MgAl2SiO6 in C2/m by ML-r²SCAN => high-frequency dielectric constant ε∞ (r2SCAN) 2.88
RaSr4Te5 in I4/mmm by ML-HSE06 => ε∞ 5.28
K2WCl8 in C2/m by ML-HSE06 => ε∞ 3.22
La2Be3Cr2O12 in P-1 by ML-HSE06, on the structure from r²SCAN => ε∞ 3.66
Na2MgNiF6 in P21/c by ML-HSE06 => ε∞ 2.03
LiHgBeAlTe4 in I-4 by ML-r²SCAN => high-frequency dielectric constant ε∞ (r2SCAN) 7.35
Sr5Ti3BiClO12 in Cmc21 by ML-HSE06 => ε∞ 4.34
SrAu2SiSe3S in P1 by ML-r²SCAN and r²SCAN+rVV10 => ε∞ 6.80